Output of a DFT surrogate

1. Si0.25Ge0.75/Si0.21875Ge0.6875Sn0.09375 on Si0.75Ge0.25(001): ML-HSE06 + spin-orbit coupling (remark: this method failed a lab check) ΔEv (first layer relative to the second layer) -0.26 eV
2. GaInSb2 (10-17) surface (space group R3m): ML-r²SCAN surface energy σ 0.50 J m⁻²
3. Cu4Y2Ca2Sr2S9 (01-11) surface (space group P-3m1): ML-r²SCAN E_vac − E_VBM 4.17 eV
4. AlTlTe2 (110) surface (space group I4/mcm): ML-r2SCAN+rVV10 surface energy σ 0.28 J m⁻²
5. Na2NiF5·H2O (space group Cmcm): ML-r2SCAN+U+rVV10 conduction-band effective mass 15.0 mₑ
6. Fm-3m RbF(100) on I41/a BaAu2O4(112): ML-r2SCAN+rVV10 (remark: this method failed a lab check) separation work 0.62 J m⁻²
7. BiVO4 (space group I-4), O vacancy: ML-HSE06 (remark: further charges may be stable) ε(0/−1) − Ev 3.42 eV
8. Cd3Mn9Se8S4 (space group Imm2): ML-r2SCAN and r2SCAN+rVV10 εs 8.7
9. Sr5Y3SbPdPbSe13 (space group C2): ML-r²SCAN conduction-band effective mass 1.72 mₑ
10. Y(0001)/BaO-terminated BaZrO3(001) (cubic perovskite type): ML-r2SCAN+rVV10 (remark: this method failed a lab check) ideal work of separation (W_sep) 1.16 J m⁻²
11. amorphous silicon aluminum oxynitride (Al/(Si+Al) = 0.47, N/(N+O) = 0.13): ML-r²SCAN (remark: a learned potential made the glass) total dielectric constant (electronic + ionic) 6.38
12. Mo in Ti at 900 K: ML-r²SCAN Gibbs free energy of grain boundary segregation -0.41 eV
13. Ba3In2P4 (space group C2/c), Co on In's site: ML-HSE06 (remark: further charges may be stable) ε(0/−1) − Ev 0.25 eV
14. Ba4Nb2O9 (space group P321): ML-r²SCAN modulus of rigidity 32.8 GPa
15. KCeH2Br8 (space group P-1): ML-r2SCAN+rVV10 predicted bandgap 0.79 eV
16. CoFe5Ge6 (20-1) surface (space group P2/m): ML-r²SCAN work function φ 4.59 eV